Crystal & Space group & Theory & Remark & Result \\
\hline
cubic ScAl$_{3}$(100)/monoclinic InTaO$_{4}$(010) & - & ML-r2SCAN+rVV10 with HSE06 band edges & this method failed a lab check & Schottky barrier Φ$_{n}$ 0.94 eV \\
Ga–Si–Te glass (39 at.% Ga, 38 at.% Si and 23 at.% Te) & - & ML-r2SCAN+rVV10 & a learned potential made the glass & formation energy relative to the pure elements 0.02 eV per atom \\
MnCa$_{6}$N$_{5}$ & P6$_{3}$/mcm & ML-DFT (r2SCAN) & - & CBM effective mass 3.7 m₀ \\
Na$_{3}$ScV$_{2}$O$_{8}$ & P$\bar{3}$m1 & ML-DFT (r2SCAN) & - & estimated band gap 3.55 eV \\
Li13Ca10BiP12 & F-43m & ML-DFT (r2SCAN) & - & bulk modulus B$_{0}$ 46.9 GPa \\
AlLaSiO$_{x}$ glass (Al:La:Si = 45:42:13) & - & ML-DFT (r2SCAN) & a learned potential made the glass & energy of formation (E$_{form}$) -3.38 eV per atom \\
marcasite-type CuSe$_{2}$(010)/tetragonal GeO$_{2}$(110) & - & ML-r2SCAN+rVV10 with HSE06 band edges & this method failed a lab check & Schottky barrier Φ$_{n}$ 0.31 eV \\
RhSn$_{2}$/AlP(110) & - & ML-DFT (r2SCAN) & - & interface energy 1.03 J/m^2 \\
GaSr$_{2}$Ba$_{8}$ & C2/m & ML-DFT (r2SCAN) & - & estimated band gap 0.00 eV \\
solid solution of beryllium in molybdenum at a temperature of 800 K & - & ML-DFT (r2SCAN) & - & segregation free energy at grain boundaries (ΔF$_{seg}$) -1.33 eV \\
1L PtSe$_{2}$ in contact with AuIn$_{2}$(111) & - & ML-r2SCAN+rVV10 with HSE06 band edges & this method failed a lab check & Schottky barrier Φ$_{n}$ 0.75 eV \\
TaTiGeO$_{x}$ glass (Ta:Ti:Ge = 54:28:18) & - & ML-DFT (r2SCAN) & a learned potential made the glass & static dielectric constant ε$_{0}$ 17.5 \\